ML-r²SCAN gives Mg3Co4Ge13 [Pm-3n] a Young's modulus of 108 GPa.

ML-r²SCAN predicts that ScRu5Al4 [P4/mmm] has an interband ε2 (5 eV) of 7.87.